{"compound": "HfTi9GaO14", "space_group": "Pmc21", "method": "ML-r2SCAN+U+rVV10", "imaginary relative permittivity (2nk) at 633 nm": 9.1}
{"compound": "Ti3Ag3Pd2Ru3 intermetallic", "space_group": "P-4m2", "method": "ML-r²SCAN", "imaginary relative permittivity (2nk) at 633 nm": 31.2}
{"compound": "Pd2Pt3Zn2 intermetallic", "space_group": "C2/m", "method": "ML-r²SCAN", "imaginary relative permittivity (2nk) at 633 nm": 22.1}
{"compound": "LaCuBN", "space_group": "P4/nmm", "method": "ML-r²SCAN", "imaginary relative permittivity (2nk) at 633 nm": 3.9}
{"compound": "Sr2Sc12CuNi5Sb8", "space_group": "P-3m1", "method": "ML-r²SCAN", "imaginary relative permittivity (2nk) at 633 nm": 13.0}
{"compound": "TiCu3Si3 (titanium copper silicide)", "space_group": "Amm2", "method": "ML-r²SCAN", "imaginary relative permittivity (2nk) at 633 nm": 27.1}
{"compound": "TiCu35Ni14Bi7Sb", "space_group": "I4/mcm", "method": "ML-r²SCAN", "imaginary relative permittivity (2nk) at 633 nm": 20.1}
{"compound": "ScRh3Ga2", "space_group": "P-3m1", "method": "ML-r²SCAN", "imaginary relative permittivity (2nk) at 633 nm": 17.6}
{"compound": "La3Mg2Al7 intermetallic", "space_group": "R-3m", "method": "ML-r²SCAN", "imaginary relative permittivity (2nk) at 633 nm": 30.6}
{"compound": "SrMg2ZnGe (strontium magnesium zinc germanide)", "space_group": "I4mm", "method": "ML-r²SCAN", "imaginary relative permittivity (2nk) at 633 nm": 25.0}
{"compound": "Mg3Ni20Pd intermetallic", "space_group": "P3m1", "method": "ML-r²SCAN", "imaginary relative permittivity (2nk) at 633 nm": 20.0}
{"compound": "HfScAl3B4", "space_group": "P3m1", "method": "ML-r²SCAN", "imaginary relative permittivity (2nk) at 633 nm": 19.7}
{"compound": "ThFeB4", "space_group": "Pbam", "method": "ML-r²SCAN", "imaginary relative permittivity (2nk) at 633 nm": 15.6}
{"compound": "La2IrIn intermetallic", "space_group": "Cmcm", "method": "ML-r²SCAN", "imaginary relative permittivity (2nk) at 633 nm": 12.8}
{"compound": "La2Ag2In3 intermetallic", "space_group": "C2/m", "method": "ML-r²SCAN", "imaginary relative permittivity (2nk) at 633 nm": 19.8}
{"compound": "MgAl2Rh3 intermetallic", "space_group": "P4/mmm", "method": "ML-r²SCAN", "imaginary relative permittivity (2nk) at 633 nm": 16.8}